| Compound | Space group | Theory | E_form [eV atom⁻¹] |
|---|---|---|---|
| Hg₃Cd₄Ca₂Te₉ | No. 151 | ML-DFT (r2SCAN) | -0.67 |
| BiCsIn | No. 36 | ML-DFT (r2SCAN) | -0.39 |
| Zr₃Tl₃P₄Pd₉ | No. 176 | ML-DFT (r2SCAN) | -0.70 |
| MoWSe₃S | No. 187 | ML-r²SCANh | -0.78 |
| V2Ni3In3 | Pmmm | ML-DFT (r2SCAN) | -0.09 |
| K2MgNb2O7 | I4/mmm | ML-DFT (r2SCAN) | -2.75 |
| ZrTlAgCl₆ | No. 163 | ML-r²SCAN+rVV10 | -1.63 |
| BiTl₂S₃ | No. 71 | ML-r²SCAN+rVV10 | -0.40 |
| GaAlMg₃P₄ | No. 121 | ML-DFT (r2SCAN) | -0.65 |
| Ca2ZnCl6 | Cmmm | ML-DFT (r2SCAN) | -2.26 |
| In₃Zn₃Y₁₄ | No. 11 | ML-DFT (r2SCAN) | -0.31 |
| Mg2Ag8Ge2Se9S | Pmn21 | ML-DFT (r2SCAN) | -0.44 |